Estimates for ideal, clean interfaces

Task: estimate the estimated r2SCAN+rVV10 result for MgAl$_2$C$_2$(0001) (P-3m1)/calcium hexafluoroplatinate (01-12) (R-3).
Answer: separation work 2.01 J m-2